Output of a DFT surrogate for real and hypothetical materials.

With ML-DFT-r2SCAN, we obtain for the (010) surface of AgInTeS (Cc) (from the bulk band edges) an ionization potential of 5.48 eV. With ML-DFT-HSE06, we obtain for a (001)-oriented monoclinic Li₂TaO₃ surface (C2, #5) (from the bulk band edges) an ionization potential of 2.55 eV. Calculations on a (001)-oriented monoclinic KRb₃Cl₂O surface (Pm, #6) (from the bulk band edges) with ML-r2SCAN+rVV10 yield an ionization potential of 2.33 eV. Calculations on a (011)-oriented orthorhombic Sc₂SnS₄ surface (Pnma, #62) (from the bulk band edges) with ML-r2SCAN+rVV10 yield an ionization potential of 5.49 eV. Calculations on a (011)-oriented orthorhombic Ca₄MgSe₅ surface (Immm, #71) (from the bulk band edges) with ML-DFT-r2SCAN yield an ionization potential of 5.06 eV. Calculations on a (010) slab of monoclinic rubidium hexatitanate (Rb₂Ti₆O₁₃) (C2/m, #12) (from the bulk band edges) with ML-DFT-HSE06 yield an ionization potential of 7.14 eV. With ML-DFT-HSE06, we obtain for the (010) surface of Co2V2O7 (P21/c) (from the bulk band edges) an ionization potential of 8.05 eV. Calculations on a (110)-oriented B1 cadmium oxide surface (from the bulk band edges) with ML-DFT-HSE06 yield an ionization potential of 5.86 eV.